1. Ni2Si(210)/Al3Sc(111) interface: ML-r²SCAN+rVV10 vertical distance across the interface 1.88 angstrom